A fitted model's guesses for real and hypothetical materials

compound & functional & remark & result \\
\hline
monolayer GaSe on Ca2N & ML-r2SCAN+rVV10 & - & unrelaxed W$_{sep}$ 1.47 J/m2 \\
NbAu2 on β-Ga2O3(100) & ML-r2SCAN with HSE06 band edges & this method failed a lab check & n-type barrier height 0.46 eV \\
Al0.8125Ga0.1875As0.9375P0.0625/AlAs on In0.875Al0.125As(001) & ML-HSE06+SOC & this method failed a lab check & conduction-band edge of AlAs above that of Al$_{0.8125}$Ga$_{0.1875}$As$_{0.9375}$P$_{0.0625}$ 0.00 eV \\
2L-Mg$_2$Y$_2$Te$_5$ & ML-r2SCAN+rVV10 & this method failed a lab check & interfacial work of separation 0.265 J/m2 \\